- TaVB2 (Pmma): ML-DFT (r2SCAN) phonon-limited resistivity at 300 K 14.0 μΩ cm
- MgPt deposited on amorphous SiO2: ML-DFT (r2SCAN) (remark: a learned potential made the glass) unrelaxed work of separation 1.25 J/m²
- Mg4Se3S (R3m), (11-20) face: ML-r²SCAN+rVV10 ionization energy 6.47 eV
- amorphous Nd0.5Si0.5O1.07N0.46/InP: ML-r²SCAN with hybrid band edges (remark: a learned potential made the glass; this method failed a lab check; 4f levels left out) electron barrier 2.66 eV